# Neural-network predictions for possibly hypothetical materials (not calculations)

We ran ML-r2SCAN on a (100)-oriented ZnZrRuO<sub>5</sub> surface in No. 2 (from the bulk band edges) and found that its ionization potential (IP) is 5.02 eV.
When the (130) surface of PbO in Pmn21 (from the bulk band edges) is calculated with ML-r2SCAN+rVV10, the ionization potential (IP) is 4.92 eV.
We ran ML-HSE06 on a (01-12)-oriented Mn(OH)<sub>2</sub> surface in No. 164 (from the bulk band edges) and found that its ionization potential (IP) is 4.71 eV.
We ran ML-HSE06 on a (111)-oriented Gd<sub>12</sub>BiTa<sub>3</sub>O<sub>28</sub> surface in No. 12 (from the bulk band edges) and found that its ionization potential (IP) is 6.99 eV.
We ran ML-HSE06 on a (0001)-oriented Mg<sub>4</sub>Pa<sub>3</sub>Nb<sub>2</sub>Br<sub>3</sub>O<sub>15</sub> surface in No. 165 (from the bulk band edges) and found that its ionization potential (IP) is 7.81 eV.
When a (011)-oriented Na<sub>3</sub>NbO<sub>4</sub> surface in No. 13 (from the bulk band edges) is calculated with ML-HSE06, the ionization potential (IP) is 5.77 eV.
We ran ML-HSE06 on a (100)-oriented MgB<sub>4</sub>O<sub>7</sub> surface in No. 62 (from the bulk band edges) and found that its ionization potential (IP) is 9.23 eV.
When the (100) surface of Na7VO6 in P213 (from the bulk band edges) is calculated with ML-r2SCAN, the ionization potential (IP) is 3.53 eV.
When a (100)-oriented C<sub>8</sub>H<sub>10</sub>I<sub>2</sub>MnAl<sub>4</sub>O<sub>2</sub> surface in No. 15 (from the bulk band edges) is calculated with ML-HSE06, the ionization potential (IP) is 5.22 eV.
We ran ML-HSE06 on a (210)-oriented Al<sub>4</sub>P<sub>3</sub>As surface in No. 215 (from the bulk band edges) and found that its ionization potential (IP) is 5.88 eV.
When a (331)-oriented BeTe surface in No. 216 (from the bulk band edges) is calculated with ML-r2SCAN+rVV10, the ionization potential (IP) is 5.43 eV.
We ran ML-r2SCAN+rVV10 on a (310)-oriented Ca<sub>2</sub>ScGaBi<sub>12</sub>Te<sub>20</sub> surface in No. 15 (from the bulk band edges) and found that its ionization potential (IP) is 4.68 eV.
We ran ML-r2SCAN+U on a (101)-oriented Cr<sub>2</sub>NiAgW<sub>3</sub>O<sub>11</sub> surface in No. 82 (from the bulk band edges) and found that its ionization potential (IP) is 5.01 eV.
We ran ML-r2SCAN on a (001)-oriented Ga<sub>2</sub>SiSe surface in No. 122 (from the bulk band edges) and found that its ionization potential (IP) is 4.97 eV.
We ran ML-r2SCAN+rVV10 on the (114) surface of BaSr4Te5 in I41/a (from the bulk band edges) and found that its ionization potential (IP) is 4.66 eV.
We ran ML-r2SCAN on a (111)-oriented TlAlHf<sub>2</sub>O<sub>7</sub> surface in No. 63 (from the bulk band edges) and found that its ionization potential (IP) is 6.77 eV.
When a (101)-oriented Ba<sub>2</sub>HfO<sub>4</sub> surface in No. 55 (from the bulk band edges) is calculated with ML-HSE06, the ionization potential (IP) is 4.37 eV.
We ran ML-HSE06 on a (001)-oriented Sr<sub>2</sub>BiRuO<sub>6</sub> surface in No. 87 (from the bulk band edges) and found that its ionization potential (IP) is 4.11 eV.
When the (12-32) surface of CaAl10Si3TeO25 in R3c (from the bulk band edges) is calculated with ML-HSE06, the ionization potential (IP) is 8.50 eV.
When a (10-1)-oriented CaMgV<sub>4</sub>O<sub>12</sub> surface in No. 3 (from the bulk band edges) is calculated with ML-r2SCAN, the ionization potential (IP) is 8.94 eV.
We ran ML-r2SCAN+rVV10 on a (111)-oriented C<sub>18</sub>H<sub>32</sub>MnN<sub>2</sub>O<sub>8</sub>Pa<sub>2</sub> surface in No. 2 (from the bulk band edges) and found that its ionization potential (IP) is 4.46 eV.
We ran ML-r2SCAN+rVV10 on a (010)-oriented BiSbO<sub>3</sub> surface in No. 1 (from the bulk band edges) and found that its ionization potential (IP) is 5.36 eV.
We ran ML-r2SCAN+rVV10 on a (201)-oriented HfP<sub>2</sub>Se<sub>7</sub> surface in No. 5 (from the bulk band edges) and found that its ionization potential (IP) is 5.88 eV.
We ran ML-r2SCAN on a (111)-oriented PbCu<sub>2</sub>(SeO<sub>3</sub>)<sub>2</sub>Br<sub>2</sub> surface in No. 63 (from the bulk band edges) and found that its ionization potential (IP) is 6.24 eV.
When a (10-11)-oriented LiCaGaN<sub>2</sub> surface in No. 148 (from the bulk band edges) is calculated with ML-r2SCAN, the ionization potential (IP) is 3.28 eV.
When a (101)-oriented Sr<sub>2</sub>FeVO<sub>6</sub> surface in No. 87 (from the bulk band edges) is calculated with ML-r2SCAN, the ionization potential (IP) is 4.68 eV.
When a (001)-oriented CaScO<sub>2</sub>F surface in No. 129 (from the bulk band edges) is calculated with ML-r2SCAN, the ionization potential (IP) is 5.50 eV.
When a (410)-oriented Y<sub>2</sub>SnO<sub>2</sub>S<sub>3</sub> surface in No. 62 (from the bulk band edges) is calculated with ML-HSE06, the ionization potential (IP) is 6.35 eV.
We ran ML-HSE06 on a (321)-oriented Ca<sub>6</sub>GeCO<sub>10</sub> surface in No. 140 (from the bulk band edges) and found that its ionization potential (IP) is 5.34 eV.
When the (100) surface of PrThP3 in Pna21 (from the bulk band edges) is calculated with ML-r2SCAN (remark: 4f levels left out), the ionization potential (IP) is 4.29 eV.
We ran ML-HSE06 on the (331) surface of Fr2KSbBr6 in Fm-3m (from the bulk band edges) and found that its ionization potential (IP) is 5.97 eV.
We ran ML-HSE06 on a (011)-oriented Al<sub>2</sub>IO<sub>6</sub> surface in No. 14 (from the bulk band edges) and found that its ionization potential (IP) is 7.93 eV.